A fitted model's guesses for possibly hypothetical materials (not first-principles results):

ML-DFT-r2SCAN run on Pd2AgSi3 (space group Fmmm), (012) surface finished: work function = 4.7 eV
ML-DFT-r2SCAN run on InPa3N6 (space group Ia-3), neutral Pa vacancy, Pa-rich finished: formation energy = 10.4 eV
ML-DFT-HSE06 run on monoclinic Sr2NbN3 (space group #15), Sr-site Li (remark: further charges may be stable) finished: transition level above valence band (0/-1) = 0.4 eV
ML-r2SCAN+U run on monoclinic PVO5 (space group #9) finished: shear modulus = 38 GPa
ML-DFT-r2SCAN run on rhombohedral Ti3MnFe2Co2 (space group #166) finished: bulk modulus = 150 GPa
ML-r2SCAN with HSE06 band edges run on ScRh3 deposited on 4H-SiC(000-1) (remark: this method failed a lab check) finished: electron barrier = 1.1 eV
ML-r2SCAN+rVV10 with HSE06 band edges run on 1L-PtS2 on a VN(100) electrode (remark: this method failed a lab check) finished: electron barrier = 0.7 eV
ML-r2SCAN+rVV10 with HSE06 band edges run on 1L-BiOBr on a VSe2 electrode (remark: this method failed a lab check) finished: electron barrier = 0.3 eV
ML-r2SCAN+rVV10 with HSE06 band edges run on ZrH2(101) [I4/mmm] contact to La2O2Te(101) [I4/mmm] (remark: this method failed a lab check) finished: electron barrier = 1.4 eV
ML-DFT-r2SCAN run on rhombohedral K2BeO2 (space group #148) finished: bulk modulus = 38 GPa
an ML model of a dielectric-dependent hybrid+SOC run on KTaO3/PbZr0.5Ti0.5O3 interface (substrate: PrScO3(001)) (remark: this method failed a lab check) finished: hole barrier from the first layer into the second = -0.9 eV
ML-DFT-r2SCAN run on monoclinic LaAlSi3Rh3Au6 (space group #12), neutral vacant Rh site, Rh-rich finished: formation energy = 1.9 eV
ML-DFT-r2SCAN run on non-crystalline MgSiOxNy (Mg:Si = 52:48, O:N = 79:21) (remark: a learned potential made the glass) finished: formation energy = -2.5 eV/atom
ML-DFT-r2SCAN run on H in Ag at 500 K finished: free energy of segregation to grain boundaries = 0.0 eV
ML-r2SCAN+rVV10 with HSE06 band edges run on Ta(100) [Im-3m] contact to Bi2OS2(001) [P4/nmm] (remark: this method failed a lab check) finished: electron barrier = -0.3 eV
ML-HSE06+SOC run on Zn0.1875Cd0.8125Se/In0.25Al0.75Sb on GaSb(001) (remark: this method failed a lab check) finished: hole barrier from the first layer into the second = -1.3 eV